ML estimates for materials that may not exist

Formula & Theory & Remark & Valence band offset ΔE_v (positive if lower in the second layer) [eV] \\
\hline
Sr0.5Pb0.5Sn0.75Ti0.25O3/Ba0.5Sr0.5Zr0.75Sn0.25O3 on Sr0.5Pb0.5Sn0.75Ti0.25O3(001) & an ML model of a dielectric-dependent hybrid + SOC & this method failed a lab check & 1.11 \\
junction between β-In₀.₅Al₀.₅GaO₃ and β-Al₀.₂₅In₀.₂₅Ga₁.₅O₃ grown on β-Al₂O₃(010) & an ML model of a dielectric-dependent hybrid + SOC & this method failed a lab check & 0.25 \\
junction between La₀.₅Y₀.₅Al₀.₂₅Ga₀.₇₅O₃ and PbGe₀.₇₅Zr₀.₂₅O₃ grown on LaGaO₃(001) & an ML model of a dielectric-dependent hybrid + SOC & this method failed a lab check & -1.01 \\
junction between β-AlGa₀.₅In₀.₅O₃ and β-Ga₁.₇₅In₀.₂₅O₃ grown on β-Ga₂O₃(2̄01) & an ML model of a dielectric-dependent hybrid + SOC & this method failed a lab check & 0.08 \\
junction between β-Al₀.₂₅In₀.₂₅Ga₁.₅O₃ and β-Ga₁.₂₅Al₀.₇₅O₃ grown on β-Ga₂O₃(2̄01) & an ML model of a dielectric-dependent hybrid + SOC & this method failed a lab check & 0.22 \\
junction between La₀.₅Bi₀.₅Ga₀.₇₅Sc₀.₂₅O₃ and CaSnO₃ grown on La₀.₅Y₀.₅AlO₃(001) & an ML model of a dielectric-dependent hybrid + SOC & this method failed a lab check & 1.64 \\
β-Al0.25Ga1.75O3/β-Ga2O3 on β-Al0.5In0.5GaO3(010) & an ML model of a dielectric-dependent hybrid + SOC & this method failed a lab check & 0.03 \\
junction between PbHfO₃ and Ag₀.₅K₀.₅TaO₃ grown on LaScO₃(001) & an ML model of a dielectric-dependent hybrid + SOC & this method failed a lab check & 0.63 \\
junction between LaGa₀.₂₅Al₀.₇₅O₃ and BiScO₃ grown on NaNb₀.₇₅Sb₀.₂₅O₃(001) & an ML model of a dielectric-dependent hybrid + SOC & this method failed a lab check & -1.08 \\
junction between SrHfO₃ and Ca₀.₅Ba₀.₅HfO₃ grown on Sr₀.₅Ca₀.₅HfO₃(001) & an ML model of a dielectric-dependent hybrid + SOC & this method failed a lab check & 0.00 \\
NaSbO3/Ba0.5Sr0.5Hf0.25Ti0.75O3 on CaTiO3(001) & an ML model of a dielectric-dependent hybrid + SOC & this method failed a lab check & -1.17 \\
junction between β-Al₀.₇₅In₀.₅Ga₀.₇₅O₃ and β-Ga₂O₃ grown on β-AlIn₀.₂₅Ga₀.₇₅O₃(001) & an ML model of a dielectric-dependent hybrid + SOC & this method failed a lab check & 0.14 \\
junction between PbTi₀.₇₅Hf₀.₂₅O₃ and KTaO₃ grown on PbSnO₃(001) & an ML model of a dielectric-dependent hybrid + SOC & this method failed a lab check & 0.85 \\
junction between AgTaO₃ and KNbO₃ grown on SrTiO₃(001) & an ML model of a dielectric-dependent hybrid + SOC & this method failed a lab check & 0.60 \\
junction between SrSnO₃ and SrZrO₃ grown on SrTiO₃(001) & an ML model of a dielectric-dependent hybrid + SOC & this method failed a lab check & -0.27 \\
junction between CaTi₀.₇₅Sn₀.₂₅O₃ and Sr₀.₅Pb₀.₅Hf₀.₂₅Ti₀.₇₅O₃ grown on SrTiO₃(001) & an ML model of a dielectric-dependent hybrid + SOC & this method failed a lab check & -1.37 \\
junction between BaTi₀.₅Hf₀.₅O₃ and Ba₀.₅Sr₀.₅Zr₀.₅Sn₀.₅O₃ grown on SrHfO₃(001) & an ML model of a dielectric-dependent hybrid + SOC & this method failed a lab check & 0.56 \\
β-Al0.75Ga1.25O3/β-Al1.5In0.25Ga0.25O3 on β-Al0.5Ga1.5O3(−201) & an ML model of a dielectric-dependent hybrid + SOC & this method failed a lab check & 0.03 \\
junction between Ca₀.₅Sr₀.₅SnO₃ and KNb₀.₇₅Ta₀.₂₅O₃ grown on KNbO₃(001) & an ML model of a dielectric-dependent hybrid + SOC & this method failed a lab check & -0.66 \\
junction between β-Ga₂O₃ and β-In₀.₅Al₁.₅O₃ grown on β-AlIn₀.₂₅Ga₀.₇₅O₃(001) & an ML model of a dielectric-dependent hybrid + SOC & this method failed a lab check & 0.23 \\
junction between KTaO₃ and CaZrO₃ grown on KTaO₃(001) & an ML model of a dielectric-dependent hybrid + SOC & this method failed a lab check & 0.27 \\
junction between Ca₀.₅Pb₀.₅Zr₀.₅Sn₀.₅O₃ and NaSbO₃ grown on Ba₀.₅Ca₀.₅Hf₀.₇₅Ge₀.₂₅O₃(001) & an ML model of a dielectric-dependent hybrid + SOC & this method failed a lab check & 1.44 \\
junction between β-Ga₀.₇₅Al₁.₂₅O₃ and β-Ga₂O₃ grown on β-Al₀.₅In₀.₂₅Ga₁.₂₅O₃(2̄01) & an ML model of a dielectric-dependent hybrid + SOC & this method failed a lab check & -0.25 \\
junction between β-In₀.₂₅Al₀.₇₅GaO₃ and β-Al₀.₂₅In₀.₅Ga₁.₂₅O₃ grown on β-Ga₂O₃(010) & an ML model of a dielectric-dependent hybrid + SOC & this method failed a lab check & -0.13 \\